Rough figures, taken from calculations and perturbed at random.

Q: What is the approximate DFT (r2SCAN) E_seg (from bulk Si) for interstitial F at the Ge/Si(001) interface (1.69 × 10¹⁴ atoms per square centimeter)? A: about -0.20 eV.
With exchange and correlation described by approximate hybrid DFT (HSE06), the metastable transition level ε(-/0) measured down from the CBM for a fluorine–vacancy defect pair (F_O–Va_Si) in zircon (ZrSiO₄) (remark: F_O–v_Si can rearrange into a lower defect) is about 3.59 eV.
Our approximate HSE06 (Ansatz, unrelaxed, spin orbit: False) estimate of the impurity segregation energy from the bulk for wide sample 9 of the Si/amorphous Ti₀.₅₀Si₀.₅₀ interface with Sb in place of Si at site 2 of layer 1 (surrounded by 1 Ti and 4 Si) is -1.10 eV.
Within the approximate DFT (r2SCAN) approximation, the E_seg (from bulk Si) for a substitutional Sb impurity (Ge or Si site) at the Si₀.₅Ge₀.₅-on-Si(111) interface (1.95 × 10¹⁴ atoms per square centimeter) (remark: the alloy is an ordered stand-in) takes the value about -0.01 eV.
We consider a Σ11(113) grain boundary in rhodium, modeled in a 2-fold cell with phosphorus replacing the host atom at the small-volume site, for which the approximate r2SCAN (VASP, on a learned potential's structure, mesh ang: 32) grain boundary segregation energy per defect is about 0.13 eV.
The value we adopt for the approximate DFT (r2SCAN) change in the band offsets of AlAs relative to GaAs of the AlAs/GaAs(001) heterojunction with an interfacial N_As defect (0.78 × 10¹⁴ atoms per square centimeter) is about 0.0 eV.
The ΔE_seg (deepest site) for the Pt(Bi) alloy at 600 K, according to approximate DFT (r2SCAN), is about -1.06 eV.
When substitutional Mn on the Al, Ga or In site at the In₀.₅Al₀.₅As/In₀.₅Ga₀.₅As(001) heterointerface (1.44 × 10¹⁴ atoms per square centimeter) is treated with approximate hybrid DFT (HSE06), the energy to move the impurity from the main interface site to the Ga site in the fourth atomic layer of In₀.₅Ga₀.₅As is about 0.0 eV.
The approximate HSE06 + spin-orbit coupling (Ansatz) value of the impurity segregation energy from the bulk for As_Ge at the a-Ti₀.₅₀(Si,Ge)0.50/Si₀.₅Ge₀.₅ contact (plane 1, site 2, 2 Ge + 2 Si neighbours, sample 7) is about -0.7 eV.
Within approximate r2SCAN+rVV10 with HSE06 band edges, the CBM of MoSe₂ relative to GeSe for P63/mmc MoSe2(0001) on Pnma GeSe(100) comes to about -0.1 eV.
Here the interface segregation energy with respect to a bulk-like site in AlAs for the Ge-on-Al or Ge-on-Ga substitutional defect at the interface of AlAs on (001) GaAs (1.56 × 10¹⁴ atoms per square centimeter) is given by approximate DFT (r2SCAN) as about -0.01 eV.
We consider Al on Hf's site next to interstitial Li in monoclinic HfO2 (P21/c), for which the approximate hybrid DFT (HSE06) transition level ε(0/+) measured from the VBM is about 0.8 eV.
Checked the approximate DFT (r2SCAN) Em (3D) for helium diffusing interstitially in fcc iridium (Fm3̄m) and got about 0.5 eV.
Approximate r2SCAN with HSE06 band edges | the interface between Nb₃Rh and CdS(0001) (remark: this method failed its lab check) | barrier height ΦBp | about 2.40 eV
Our approximate DFT (r2SCAN) estimate of the free energy of solute segregation to grain boundaries for the Ta(Fe) alloy at 650 K is about -0.87 eV.
The Em (3D) obtained with approximate DFT (r2SCAN) for Nb migration by the vacancy mechanism in Al (Fm-3m, fcc, on Al's site, paired with a vacancy of Al) is 1.4 eV.
Property: VBM of WSSe relative to Mo₀.₂₅W₀.₇₅Te₂; system: 1L-Mo₀.₂₅W₀.₇₅Te₂/1L-WSSe (remark: this method failed a lab check: barrier for holes); approximate r2SCAN+rVV10 with HSE06 band edges value: -0.4 eV.
